Machine-learning estimates, not calculations

When tetragonal TiAl3 (112)/monoclinic Pt3Si (10-1) is calculated with ML-r2SCAN+rVV10, the work of interfacial separation is 3.62 J/m^2. We ran ML-r2SCAN+rVV10 on orthorhombic GeAsSe (001)/orthorhombic Sr3GeO (010) and found that its work of interfacial separation is 0.74 J/m^2.